# Estimates from a network trained on simulations for real and hypothetical materials (not simulated directly)

ML-r2SCAN predicts that non-crystalline Si0.51Al0.3La0.19OxNy (N/(N+O) = 0.34) (remark: a learned potential made the glass) has an estimated gap with tail states of 3.20 eV.
ML-HSE06 predicts that amorphous Ge48Si5S47 (remark: a learned potential made the glass) has an estimated gap without tail states of 1.98 eV.
ML-r2SCAN+D3 gives non-crystalline As53Te47 (remark: a learned potential made the glass) an estimated gap without tail states of 1.02 eV.
ML-HSE06 predicts that non-crystalline Si0.93Ti0.07OxNy (N/(N+O) = 0.12) (remark: a learned potential made the glass) has an estimated gap with tail states of 3.79 eV.
ML-r2SCAN predicts that amorphous Ge72La28 oxynitride with 29% N (remark: a learned potential made the glass) has an estimated gap with tail states of 2.93 eV.
ML-r2SCAN gives non-crystalline Si0.91Al0.09OxNy (N/(N+O) = 0.37) (remark: a learned potential made the glass) an estimated gap with tail states of 3.77 eV.
ML-HSE06 gives non-crystalline La0.7Te0.3OxNy (N/(N+O) = 0.33) (remark: a learned potential made the glass) an estimated gap with tail states of 3.07 eV.
ML-HSE06 gives non-crystalline Mg0.48Si0.35Al0.17O1.435 (remark: a learned potential made the glass) an estimated gap with tail states of 5.24 eV.
ML-HSE06 predicts that non-crystalline Sc0.58Si0.42OxNy (N/(N+O) = 0.39) (remark: a learned potential made the glass) has an estimated gap with tail states of 4.00 eV.
ML-r2SCAN predicts that non-crystalline Mg0.68Ge0.32OxNy (N/(N+O) = 0.2) (remark: a learned potential made the glass) has an estimated gap with tail states of 2.79 eV.
ML-HSE06 gives non-crystalline Si0.51Al0.4Ti0.09OxNy (N/(N+O) = 0.32) (remark: a learned potential made the glass) an estimated gap with tail states of 3.29 eV.
ML-r2SCAN gives amorphous Ti55Al35Si10 oxide (remark: a learned potential made the glass) an estimated gap with tail states of 2.92 eV.
ML-r2SCAN predicts that amorphous La63Al26Si11 oxide (remark: a learned potential made the glass) has an estimated gap with tail states of 4.13 eV.
ML-HSE06 gives non-crystalline Si0.79La0.15Sc0.06OxNy (N/(N+O) = 0.3) (remark: a learned potential made the glass) an estimated gap with tail states of 4.48 eV.
ML-HSE06 gives non-crystalline Si0.91Al0.09OxNy (N/(N+O) = 0.28) (remark: a learned potential made the glass) an estimated gap with tail states of 4.88 eV.
ML-HSE06 predicts that non-crystalline Si0.53Ta0.47OxNy (N/(N+O) = 0.4) (remark: a learned potential made the glass) has an estimated gap with tail states of 3.20 eV.
ML-r2SCAN predicts that non-crystalline Si0.8Ta0.2OxNy (N/(N+O) = 0.39) (remark: a learned potential made the glass) has an estimated gap with tail states of 2.33 eV.
ML-r2SCAN gives amorphous Te50Sc43La7 oxynitride with 20% N (remark: a learned potential made the glass) an estimated gap with tail states of 2.34 eV.
ML-HSE06 predicts that amorphous Si72La28 oxynitride with 26% N (remark: a learned potential made the glass) has an estimated gap with tail states of 4.53 eV.
ML-HSE06 gives non-crystalline Ge39Se24Te37 (remark: a learned potential made the glass) an estimated gap without tail states of 1.43 eV.
ML-r2SCAN predicts that non-crystalline Al0.63Ta0.37OxNy (N/(N+O) = 0.3) (remark: a learned potential made the glass) has an estimated gap with tail states of 2.77 eV.
ML-HSE06 gives non-crystalline Ge29S64Sc7 (remark: a learned potential made the glass) an estimated gap without tail states of 3.02 eV.
ML-HSE06 predicts that non-crystalline Si0.76Ta0.19Sr0.05O2.045 (remark: a learned potential made the glass) has an estimated gap with tail states of 5.17 eV.
ML-HSE06 predicts that non-crystalline As57Se43 (remark: a learned potential made the glass) has an estimated gap without tail states of 2.00 eV.
ML-HSE06 predicts that amorphous Si66Y23Fe11 oxynitride with 17% N (remark: a learned potential made the glass) has an estimated gap with tail states of 4.30 eV.
ML-r2SCAN+D3 predicts that non-crystalline Ge40S43Yb17 (remark: a learned potential made the glass) has an estimated gap without tail states of 1.74 eV.
ML-HSE06 predicts that amorphous Si36Sb10As47Te7 (remark: a learned potential made the glass) has an estimated gap without tail states of 1.67 eV.
ML-r2SCAN gives non-crystalline Ge0.81Ti0.19O2 (remark: a learned potential made the glass) an estimated gap with tail states of 3.62 eV.
ML-HSE06 gives amorphous As37Te63 (remark: a learned potential made the glass) an estimated gap without tail states of 1.28 eV.
ML-HSE06 predicts that non-crystalline Ge14Si10Te76 (remark: a learned potential made the glass) has an estimated gap without tail states of 1.35 eV.
ML-r2SCAN gives non-crystalline Al0.58Si0.37Ti0.05OxNy (N/(N+O) = 0.24) (remark: a learned potential made the glass) an estimated gap with tail states of 2.53 eV.
ML-HSE06 gives non-crystalline Ta0.51Si0.46La0.03OxNy (N/(N+O) = 0.06) (remark: a learned potential made the glass) an estimated gap with tail states of 4.32 eV.